Estimated by a model fitted to DFT

I4/mcm Mo5Si3(110) on Pm-3m LaSn3(110) / surrogate r2SCAN+rVV10 / work of separation: 2.61 J m⁻²
Im-3m Cr(110) on R-3c IrF3(10-14) / surrogate r2SCAN+rVV10 (remark: this method failed a lab check: work of separation) / work of separation: 4.69 J m⁻²
Pnma YScO3(110) on Pnma LaGaO3(110) / surrogate r2SCAN+rVV10 / work of separation: 3.38 J m⁻²
Cmcm NbB(001) on Pnnm PtGe2(010) / surrogate r2SCAN+rVV10 / work of separation: 3.02 J m⁻²